Estimates, from a fitted model

# ML-estimated volume per atom V₀ [Å³]; ML-estimated Debye temperature Θ_D [kelvins]; ML-estimated melting point [kelvin]; ML-estimated incompressibility [gigapascals]; ML-estimated formation enthalpy per atom [eV/at.]
K2Ga2Sm2O7 15.14, 384, 1657, 90, -2.80
Cd2As4S13 23.1, 216, 750, 24, -0.23
C2SeCl2N2 19.90, 171, 351, 10, 0.23
LiKZnAs4C4 24.0, 167, 628, 18, 0.35
ZrCoH 11.48, 419, 1429, 150, -0.47
H2Nd2O17S2W3 12.95, 312, 1189, 71, -2.23
Sr5Gd8Zn4Se21 25.6, 228, 1566, 54, -1.89
SmCuRu2O8 12.05, 409, 1391, 130, -1.60